Estimates, from a fitted model

Columns: ML-estimated band gap [eV]; ML-estimated volume modulus [gigapascals]; ML-estimated shear modulus [gigapascals]; ML-estimated indentation hardness [GPa]; ML-estimated coefficient of thermal conductivity [W m⁻¹ K⁻¹]
Cu0.78In0.58Ga0.42Se2 | 1.27, 54, 24, 2.48, 2.80
Sm0.05La0.95RhO3 | 1.31, 170, 64, 10.5, 3.77
Y4SiGe4O16 | 5.64, 160, 66, 10.0, 3.80
Ag3CO3Cl | 2.73, 53, 11, 1.06, 0.92
Er1.2Dy0.8Zr2O7 | 4.78, 170, 90, 12.3, 1.53
VCo2HO5 | 2.24, 90, 37, 5.9, 2.96
MnSiC2 | 1.27, 170, 100, 13.8, 31.2
RbP3O8 | 7.55, 30, 20, 3.66, 2.19